| crystal | space group | functional | K0 [GPa] |
|---|---|---|---|
| C3H6NAgO4 | P21/c | ML-r2SCAN+rVV10 | 26.1 |
| Sr6TlCr2SbSe8 | Cmcm | ML-r2SCAN+rVV10 | 45.8 |
| orthorhombic K2Li(SCN)3 | No. 33 | ML-r²SCAN | 15.0 |
| Sr5SnGeN6 | P-1 | ML-r²SCAN | 80 |
| tetragonal Ti-Ta-Sr compound TiTaSr | No. 129 | ML-r²SCAN | 41.3 |
| monoclinic Pd2Cu6Ge (palladium copper germanide) | No. 12 | ML-r²SCAN | 162 |
| Cs6NbSb3 | P21/m | ML-r²SCAN | 13.6 |
| rhombohedral NdAgO2 (neodymium silver oxide) | No. 166 | ML-r2SCAN+rVV10 | 108 |